amorphous Zr–Nb–La–O (15.9 at.% Zr, 11 at.% Nb, 5.5 at.% La and 67.6 at.% O) by ML-r²SCAN (remark: a learned potential made the glass) => DC dielectric constant 24
amorphous Ta–Bi–O (23.5 at.% Ta, 7 at.% Bi and 69.4 at.% O) by ML-r²SCAN+rVV10 (remark: a learned potential made the glass) => mass density 7.9 g/cm^3
Sc3AgN2 (space group Cm, no. 8) by ML-r²SCAN => estimated band gap 0.0 eV
CoCu3Be8 (space group R3m, no. 160) by ML-r²SCAN => B_0 156 GPa
Cs3Zr6NiF3 (space group Pnma, no. 62) by ML-HSE => estimated band gap 0.0 eV
Y4Sc8C9 (space group I-43d, no. 220), Y vacancy diffusion, ion charge: 3, path: the easiest by ML-r²SCAN on a learned potential's paths => migration energy ΔE_m 1.4 eV
Ca5In3BiTe7S4 (space group Pmmn, no. 59) by ML-r²SCANh => enthalpy of formation -1.4 eV/atom
Mo(110)–LiTaO3(10−10) interface by ML-r²SCAN+rVV10 with HSE06 band edges => electron Schottky barrier 1.0 eV
Sc-doped Ni at 450 K by ML-r²SCAN => grain boundary segregation free energy -1.0 eV
Zr2Ta4Ti3V6O35 (space group C2/c) by ML-r²SCAN => enthalpy of formation -3.0 eV/atom
HfB2 in contact with O-terminated diamond(111) by ML-r²SCAN => interfacial energy per unit area (γ_int) -5.3 J/m^2
BaAu2(SO4)4 (space group C2/c, no. 15) by ML-r²SCAN => hole effective mass m_h* 11 m₀
Ba3Ca2O5 (space group Cm, no. 8) by ML-r²SCAN => high-frequency dielectric constant ε_∞ 3.9
Ta3AsSe2 (space group Immm, no. 71) by ML-r²SCAN => ω_p 4.1 eV
FeNi7H6 (space group Amm2, no. 38) by ML-r²SCAN => B_0 194 GPa
Ca2V3Cd4Co3N12 (space group P-4m2, no. 115) by ML-r²SCAN+rVV10 => enthalpy of formation -0.5 eV/atom
Ti2GeO6 (space group P-31m, no. 162) by ML-B3LYP => high-frequency dielectric constant ε_∞ 5.6
Ti3SnO8 (space group P-421m, no. 113) by ML-r²SCAN (remark: without LO-TO splitting) => ω_max(Γ) 817 1/cm
InSb0.1875As0.8125–In0.1875Al0.8125As0.4375Sb0.5625 heterointerface, coherently strained to (001)-oriented In0.375Al0.625As by ML-HSE06 with spin–orbit coupling (remark: this method failed a lab check) => VBO (InAs0.8125Sb0.1875 − In0.1875Al0.8125As0.4375Sb0.5625) 0.2 eV
Ta8InMo7N15 (space group P3m1) by ML-r²SCAN => rigidity modulus 173 GPa
PbTi0.75Sn0.25O3–LaAlO3 heterointerface, coherently strained to (001)-oriented LaYO3 by an ML model of a dielectric-dependent hybrid with spin–orbit coupling (remark: this method failed a lab check) => CBO (LaAlO3 − PbSn0.25Ti0.75O3) 1.7 eV
zirconium oxysulfate (space group Pnma, no. 62), (210) face by ML-r²SCAN+rVV10 => specific surface energy 0.7 J/m^2
AlAs0.5625Sb0.4375/Cd0.5Mg0.5S0.4375Se0.5625 on GaSb(110) by ML-HSE06 with spin–orbit coupling (remark: this method failed a lab check) => CBO (Cd0.5Mg0.5S0.4375Se0.5625 − AlAs0.5625Sb0.4375) -0.6 eV
AgAu2F8 (space group P-1, no. 2) by ML-r²SCAN+rVV10 => enthalpy of formation -1.2 eV/atom
Ga0.75Al0.25As–In0.25Al0.6875Ga0.0625As heterointerface, coherently strained to (001)-oriented GaP by ML-HSE06 with spin–orbit coupling (remark: this method failed a lab check) => VBO (Al0.25Ga0.75As − In0.25Al0.6875Ga0.0625As) 0.2 eV
Y4PtAg3 (space group Pmm2, no. 25) by ML-r²SCAN => B_0 76 GPa
RbScP2S7 (space group C2, no. 5) by ML-r²SCAN+rVV10 => B_0 22 GPa
TiCBr bilayer by ML-r²SCAN+rVV10 (remark: this method failed a lab check) => reversible work of separation per unit interface area 0.28 J/m^2
I4/mmm Pt2Si(112) on Pc Ag2ZnSiS4(010) by ML-r²SCAN+rVV10 (remark: this method failed a lab check) => work of separation (WoS) 1.0 J/m^2
Ti2VTe6 (space group C2/m, no. 12) by ML-r²SCAN+rVV10 => ω_p 2.1 eV
HfLaMoZn (space group P4mm, no. 99) by ML-r²SCAN => B_0 85 GPa
Co(0001)–C54-type TiSi2(010) interface by ML-r²SCAN+rVV10 (remark: this method failed a lab check) => interfacial cleavage energy 3.8 J/m^2